* Bi<sub>3</sub>O<sub>3</sub>(BO<sub>3</sub>) (space group P2<sub>1</sub>, #4), (001) surface plane: ML-r²SCAN+rVV10 VBM depth below vacuum 5.50 eV
* (100)-oriented La<sub>5</sub>AsSe<sub>6</sub> surface (space group P-1, #2): ML-r²SCAN VBM depth below vacuum 4.92 eV
* S2WO6 (space group P42/mnm), (103) surface: ML-r²SCAN VBM depth below vacuum 6.06 eV
* (001)-oriented Li<sub>2</sub>BeGeS<sub>4</sub> surface (space group Pc, #7): ML-r²SCAN VBM depth below vacuum 6.35 eV
* (112)-oriented scheelite CeVO<sub>4</sub> surface: ML-r²SCAN VBM depth below vacuum 4.36 eV
* (11-1)-oriented Ba<sub>2</sub>As<sub>2</sub>S<sub>6</sub> surface (space group P2<sub>1</sub>/c, #14): ML-r²SCAN VBM depth below vacuum 5.64 eV
* (10-14)-oriented Fr<sub>3</sub>Cu<sub>3</sub>As<sub>2</sub> surface (space group R-3m, #166): ML-r²SCAN+rVV10 VBM depth below vacuum 2.37 eV
* As2O5 (space group P63/mmc), (10-10) surface: ML-r²SCAN VBM depth below vacuum 8.82 eV
* (010)-oriented AgAlTeSe surface (space group Cc, #9): ML-r²SCAN VBM depth below vacuum 5.75 eV
* (10-14)-oriented Sb<sub>2</sub>TeS<sub>2</sub> surface (space group R-3m, #166): ML-r²SCAN+rVV10 VBM depth below vacuum 5.15 eV
* AgGaTe2 (space group I-42d), (110) surface: ML-r²SCAN+rVV10 VBM depth below vacuum 5.37 eV
* (0001)-oriented Ge<sub>4</sub>As<sub>2</sub>S<sub>7</sub> surface (space group R-3m, #166): ML-r²SCAN+D4 VBM depth below vacuum 5.28 eV
* (010)-oriented LiInSeS surface (space group Cc, #9): ML-r²SCAN VBM depth below vacuum 6.31 eV
* (01-14)-oriented Zn<sub>2</sub>SnTe<sub>3</sub> surface (space group P-3m1, #164): ML-r²SCAN+rVV10 VBM depth below vacuum 4.66 eV
* (10-14)-oriented KAgF<sub>2</sub> surface (space group R-3m, #166): ML-r²SCAN VBM depth below vacuum 5.16 eV
* Al(SO<sub>4</sub>)(OH) (space group C2/c, #15), (110) surface plane: ML-r²SCAN VBM depth below vacuum 8.21 eV